Compound, Space group, Theory, Average linear thermal expansion coefficient at 300 K [×10⁻⁶ K⁻¹]
Cu3AsO4, I-42m, ML-r2SCAN, 12.9